Machine-learning estimates, not calculations

| Compound | Functional | Remark | Work of separation [J/m²] |
|---|---|---|---|
| N-ended TaN(10−12) (tungsten carbide structure)/Al(001) interface | surrogate r2SCAN+rVV10 | this method has passed no lab check, and failed one on pairs that react | 2.56 |
| WSe₂(0001) covered by Nb₃Ge(110) | surrogate r2SCAN+rVV10 | this method failed a lab check: work of separation | 1.05 |
| Ti-ended TiB₂(0001) (aluminium diboride structure)/Ni(001) interface | surrogate r2SCAN+rVV10 | this method has passed no lab check, and failed one on pairs that react | 5.93 |
| NbSe₂(0001) covered by Ti₃SiC₂(10-12) | surrogate r2SCAN+rVV10 | - | 1.23 |